## Cu in Rh at 650 K
ML-r2SCAN results
grain boundary segregation free energy: -0.24 eV

## Ca in Al at 800 K
ML-r2SCAN results
grain boundary segregation free energy: -1.06 eV

## O-doped Cu at 850 K
ML-r2SCAN results
grain boundary segregation free energy: -0.79 eV

## P in Ni at 500 K
ML-r2SCAN results
grain boundary segregation free energy: -1.06 eV

## F in Ag at 600 K
ML-r2SCAN results
grain boundary segregation free energy: -0.61 eV

## Li-doped Ag at 850 K
ML-r2SCAN results
grain boundary segregation free energy: -0.08 eV

## Hg-doped Ag at 750 K
ML-r2SCAN results
grain boundary segregation free energy: -0.13 eV

## Sc-doped Al at 450 K
ML-r2SCAN results
grain boundary segregation free energy: -0.39 eV

## Rh in Al at 650 K
ML-r2SCAN results
grain boundary segregation free energy: -0.51 eV

## Co-doped Rh at 900 K
ML-r2SCAN results
grain boundary segregation free energy: -0.18 eV

## Cd-doped Al at 650 K
ML-r2SCAN results
grain boundary segregation free energy: -0.37 eV

## Sr-doped Ru at 750 K
ML-r2SCAN results
grain boundary segregation free energy: -1.65 eV